# Approximate values from a learned model for possibly hypothetical materials

Calculations on Y2Cu3SnS6 [C2/m] with ML-r2SCAN meta-GGA yield a small-sphere absorption in water over the 400–700 nm range of 6.60 μm²/μm³.

With ML-r2SCAN meta-GGA, we obtain for Zr4SiC3 [#194] a small-sphere absorption in water over the 400–700 nm range of 14.6 μm²/μm³.

With ML-r2SCAN meta-GGA, we obtain for MnFeCu28PdPt [#115] a small-sphere absorption in water over the 400–700 nm range of 19.7 μm²/μm³.

With ML-r2SCAN meta-GGA, we obtain for FeAsPd4Rh6 [Fm-3m] a small-sphere absorption in water over the 400–700 nm range of 11.2 μm²/μm³.

Calculations on NiPtS2 [#47] with ML-r2SCAN meta-GGA yield a small-sphere absorption in water over the 400–700 nm range of 12.0 μm²/μm³.

With ML-r2SCAN+rVV10, we obtain for ruthenium monophosphide [#164] a small-sphere absorption in water over the 400–700 nm range of 9.7 μm²/μm³.

Calculations on ZrSnSb [#63] with ML-r2SCAN+rVV10 yield a small-sphere absorption in water over the 400–700 nm range of 9.4 μm²/μm³.

With ML-r2SCAN meta-GGA, we obtain for Pd8AlP2 [C2/m] a small-sphere absorption in water over the 400–700 nm range of 18.7 μm²/μm³.

Calculations on CaVGa3 [#194] with ML-r2SCAN meta-GGA yield a small-sphere absorption in water over the 400–700 nm range of 10.8 μm²/μm³.

Calculations on La8Al2Ga3Pt4 [#157] with ML-r2SCAN meta-GGA yield a small-sphere absorption in water over the 400–700 nm range of 19.6 μm²/μm³.

Calculations on ScHfNi4 [#38] with ML-r2SCAN meta-GGA yield a small-sphere absorption in water over the 400–700 nm range of 14.5 μm²/μm³.

With ML-r2SCAN meta-GGA, we obtain for TaHf5Pt2 [P-4m2] a small-sphere absorption in water over the 400–700 nm range of 13.6 μm²/μm³.

With ML-r2SCAN meta-GGA, we obtain for ZrRh3B2 [#191] a small-sphere absorption in water over the 400–700 nm range of 15.3 μm²/μm³.

With ML-r2SCAN meta-GGA, we obtain for BaSc5Mo4 [#123] a small-sphere absorption in water over the 400–700 nm range of 15.1 μm²/μm³.

With ML-r2SCAN meta-GGA, we obtain for Y2Mg3Co2 [#65] a small-sphere absorption in water over the 400–700 nm range of 16.8 μm²/μm³.

With ML-r2SCAN meta-GGA, we obtain for TiRe4Si [P42/m] a small-sphere absorption in water over the 400–700 nm range of 8.05 μm²/μm³.

With ML-r2SCAN meta-GGA, we obtain for Ir3Sn [Pm-3n] a small-sphere absorption in water over the 400–700 nm range of 8.41 μm²/μm³.

With ML-r2SCAN+rVV10, we obtain for CuMgIn2S4 [#121] a small-sphere absorption in water over the 400–700 nm range of 4.61 μm²/μm³.

With ML-r2SCAN meta-GGA, we obtain for La2PdIn3Ga4 [#115] a small-sphere absorption in water over the 400–700 nm range of 13.6 μm²/μm³.

Calculations on TaNiPd [#62] with ML-r2SCAN meta-GGA yield a small-sphere absorption in water over the 400–700 nm range of 8.78 μm²/μm³.

Calculations on Nb3Cr10Ni12Ru [#51] with ML-r2SCAN meta-GGA yield a small-sphere absorption in water over the 400–700 nm range of 10.1 μm²/μm³.

Calculations on Y2Pd4BiAs3 [#115] with ML-r2SCAN meta-GGA yield a small-sphere absorption in water over the 400–700 nm range of 17.6 μm²/μm³.

Calculations on LaY6Mn [#123] with ML-r2SCAN meta-GGA yield a small-sphere absorption in water over the 400–700 nm range of 21.3 μm²/μm³.

With ML-r2SCAN meta-GGA, we obtain for AlSi3Ge3Pd5 [#71] a small-sphere absorption in water over the 400–700 nm range of 14.4 μm²/μm³.

Calculations on Y2PtSn [#11] with ML-r2SCAN meta-GGA yield a small-sphere absorption in water over the 400–700 nm range of 20.6 μm²/μm³.

With ML-r2SCAN meta-GGA, we obtain for AlAg2Zn6 [#71] a small-sphere absorption in water over the 400–700 nm range of 8.83 μm²/μm³.

With ML-r2SCAN meta-GGA, we obtain for Sc2Pd3Si2 [#12] a small-sphere absorption in water over the 400–700 nm range of 16.2 μm²/μm³.

Calculations on Ti2Ir3Co4 [#164] with ML-r2SCAN meta-GGA yield a small-sphere absorption in water over the 400–700 nm range of 8.57 μm²/μm³.

With ML-r2SCAN meta-GGA, we obtain for MnNi11Te8Pd2 [Pc] a small-sphere absorption in water over the 400–700 nm range of 20.6 μm²/μm³.

With ML-r2SCAN meta-GGA, we obtain for Mg3Al14In2Pd18 [#71] a small-sphere absorption in water over the 400–700 nm range of 29.4 μm²/μm³.

Calculations on Al6In2Zn [P-3m1] with ML-r2SCAN meta-GGA yield a small-sphere absorption in water over the 400–700 nm range of 3.28 μm²/μm³.

With ML-r2SCAN meta-GGA, we obtain for SrMg3Pd [P21/m] a small-sphere absorption in water over the 400–700 nm range of 27.5 μm²/μm³.